Predictions of a model fitted to DFT for materials that may not exist (not simulated directly):

NiAl(110) on Na2O(110) (antifluorite structure) | ML-r2SCAN+rVV10 (remark: this method failed a lab check) | work of separation: 1.38 J/m2
Rh(111) on HfC(001) (rock salt structure) | ML-r2SCAN+rVV10 (remark: this method failed a lab check) | work of separation: 3.62 J/m2
niobium(110) bonded to dimolybdenum nitride (001) | ML-r2SCAN+rVV10 (remark: this method failed a lab check) | work of separation: 4.25 J/m2
beryllium(0001) bonded to lithium fluoride (110) | ML-r2SCAN+rVV10 (remark: this method failed a lab check) | work of separation: 0.46 J/m2